A fitted model's guesses for known or invented materials.

crystal & symmetry & system & method & remark & result \\
\hline
trigonal Pb7Ru2HgGaAl & P3m1 & - & ML-r2SCAN meta-GGA & - & direction-averaged coefficient of linear thermal expansion (CLTE) at 300 K 14.1 ×10⁻⁶ K⁻¹ \\
rhombohedral GaCu2La & R-3m & (10-17) surface & ML-r2SCAN meta-GGA & - & E_vac − EF 3.21 eV \\
a-Sb–Te–Se–S (32 at.% Sb, 50 at.% Te, 7 at.% Se and 11 at.% S) & - & - & an ML model of a learned potential & - & mass per unit volume 5.66 g cm⁻³ \\
orthorhombic MoGa4Ti & Pmma & (103) surface & ML-r2SCAN meta-GGA & - & E_vac − EF 4.33 eV \\
Co4Ge3Si & P21/m & Ge and Si on each other's sites, charge: 0 & ML-r2SCAN meta-GGA & - & formation energy of a pair of neighbouring anti-site defects -0.03 eV \\
cubic TiN(100) contact on orthorhombic KCuO2(010) & - & - & ML-r2SCAN+rVV10 with HSE06 band edges & this method failed a lab check & electron Schottky barrier 0.87 eV \\
monoclinic MoNbGaO7 & Cc & - & ML-r2SCAN+rVV10 & - & hole eff. mass 4.0 mₑ \\
amorphous SiO2/HfO2 with an oxide layer of 50% Li and 50% Y & - & - & ML-r2SCAN meta-GGA & a learned potential made the glass; this method failed a lab check; the HfO2 is largely crystalline & gate threshold voltage shift -0.668 V \\